These calculated values have been blurred a little, so none is exact

Crystal  Case  Theory  Remark  (+/0) thermodynamic transition level below the conduction band edge [eV]
monoclinic hafnium oxide  complex of hafnium-site aluminum and hafnium-site indium (AlHf–InHf)  approximate HSE06 hybrid DFT  the host may rearrange around Al_Hf–In_Hf(+1); a lower state of Al_Hf–In_Hf(+1) may be missing; the host may rearrange around Al_Hf–In_Hf(0)  5.66